{"compound": "Mg14Sb10Se19Te57 glass", "method": "ML-r²SCAN+D3", "remark": "a learned potential made the glass", "formation energy [eV/atom]": -0.21}
{"compound": "CdO2", "space_group": "Pbca", "method": "ML-r²SCAN+rVV10", "hole mass [m_e]": 1.11}
{"compound": "amorphous Co58Si42 oxide", "method": "ML-r2SCAN", "remark": "a learned potential made the glass", "static dielectric constant": 7.7}
{"compound": "monolayer Sb2Te3 on Td-MoTe2", "method": "ML-r²SCAN+rVV10 with HSE06 band edges", "remark": "this method failed a lab check", "electron barrier [eV]": 0.32}